Crystal & Theory & Remark & Result \\
\hline
TaAs (001) [I41md]/Li2Te (111) [Fm-3m] interface & ML-r²SCAN+rVV10 with HSE06 band edges & this method failed a lab check & n-type Schottky barrier 0.47 eV \\
amorphous GaGeTe (atomic ratio Ga:Ge:Te = 14:12:74) & ML-r²SCAN with HSE06's shift & a learned potential made the glass; this method failed a lab check & estimated Tauc gap 0.64 eV \\
Si0.125Ge0.875/Si0.75Ge0.25 on Zn0.8125Cd0.1875Se(001) & ML-HSE06 + spin-orbit coupling & this method failed a lab check & CBO (Si0.75Ge0.25 − Si0.125Ge0.875) -0.45 eV \\
Nb3Pt/GaN (0001) & ML-r²SCAN with HSE06 band edges & this method failed a lab check & n-type Schottky barrier 0.62 eV \\